A fitted model's guesses for known or invented materials (not simulated directly)

Crystal	Space group	System	Method	Remark	Result
film of BaMoO₃(110) on YInO₃(101̄0)	-	-	ML-r2SCAN+rVV10 with HSE06 band edges	this method failed a lab check	Schottky barrier Φ_n 0.20 eV
amorphous Si–La–O–N (33 at.% Si, 4.5 at.% La, 41.9 at.% O and 20.6 at.% N)	-	-	ML-r2SCAN+rVV10	a learned potential made the glass	formation energy per atom -2.36 eV per atom
amorphous Mg39As27Al20Ti14 oxide	-	-	ML-DFT-r2SCAN	a learned potential made the glass	estimated band gap E_g including band-tail states 3.42 eV
BaRa₂(PO₄)₂(0001) slab	R3̄m	-	ML-DFT-r2SCAN	-	IP 4.29 eV
I4/mmm BaO2(001) on I41/a SrAu2O4(110), fit 2	-	-	ML-r2SCAN+rVV10 with HSE06 band edges	-	E_v(film) - E_v(substrate) 0.05 eV
CaRh3Zn2	P6/mmm	(11-20) surface	ML-DFT-r2SCAN	-	specific surface energy 1.56 J/m^2
Re3GeP	P-421m	Re and Ge on each other's sites, charge: 0	ML-DFT-r2SCAN	-	energy required to interchange two atoms on nearby lattice sites 2.51 eV
Mn₅Fe₂GeTeBr₆O₁₂	P321	-	ML-r2SCAN+U+rVV10	-	estimated bandgap energy 1.63 eV
Pb4GeTe5	P21	-	ML-r2SCANh	-	estimated bandgap energy 1.39 eV
TaPd₂Pt(110) slab	I4̄m2	-	ML-RPBE	-	RPBE-calculated oxygen adsorption energy ΔE_O* -0.79 eV
LiInSeS	P2	-	ML-DFT-r2SCAN	-	clamped-ion dielectric permittivity ε(∞) 5.04
amorphous Si–Al–Ca–O (18.5 at.% Si, 14.8 at.% Al, 3.7 at.% Ca and 63 at.% O)	-	-	ML-DFT-r2SCAN	a learned potential made the glass	dielectric constant κ (static) 6.06